Crystal	Space group	Method	Average sound speed v_avg [km/s]
Ra₂Si₃O₈	P2₁/c	ML-r²SCAN	2.7
Zr₃Co₂Pd	P4/mmm	ML-r²SCAN	2.8
La3InO	P4/nmm	ML-r²SCAN	2.1
Hf3Cu2Ir3	P-62m	ML-r²SCAN	2.5
Mg₄Ir₇P₆	P6̄2c	ML-r²SCAN	2.9
Y₂MnPt₄P₃	P4̄m2	ML-r²SCAN	2.1
BaCoAgP	P4/nmm	ML-r²SCAN	2.2
TbS₂C₂	P4/mbm	ML-r²SCAN	3.3
Ga₃Ir₄Zr	P4/mmm	ML-r²SCAN	2.6
Ba3MgAg3	C2/m	ML-r²SCAN	1.5
Ca₄PdGa₃	Pmm2	ML-r²SCAN	2.6
CsV₃Se₃	P2₁/m	ML-r²SCAN	2.0
Sr₃In₂Ag₃Ge₄	R3̄m	ML-r²SCAN	2.3
Ba₂LaSn₂Sb₄	Pmm2	ML-r2SCAN+rVV10	2.0
MnPt₂O₄	P1̄	ML-r²SCAN	2.9
LaMg₂Pd₄Al	R3̄m	ML-r²SCAN	2.1
Ra₃Si₂P₄	C2/c	ML-r2SCAN+rVV10	2.4
ZnIn3Al12	P4/mmm	ML-r²SCAN	2.6
LaYBrO2F	P21	ML-r2SCAN+U	2.8
La₂Pd₃HfGa₄	P4̄m2	ML-r²SCAN	1.9
KNd₂Nb₄PdS₁₁	P6₃/mmc	ML-r²SCAN	2.7
Y₃Zn₃Si	Imm2	ML-r²SCAN	3.2
ordered LaSb₀.₂₅As₀.₂₅P₀.₅	P4̄3m	ML-r2SCAN+rVV10	3.0
Ti₄Fe₂As₅	P3̄m1	ML-r²SCAN	3.6
Y2BrTe	R-3m	ML-r2SCAN+rVV10	2.1
ScLaCu₂	Amm2	ML-r²SCAN	1.8
ZrTiPdSn	P4mm	ML-r²SCAN	2.6
C8H8FBiO	Cc	ML-r2SCAN+rVV10	1.7
Cu2TiO3	C2/m	ML-r²SCAN	2.7
Ta₃ReW₂	Pbam	ML-r²SCAN	2.8
MnC4TeS6	C2/m	ML-r2SCAN+rVV10	1.9
InCo3B3Mo2N9	Cmcm	ML-r²SCAN	4.5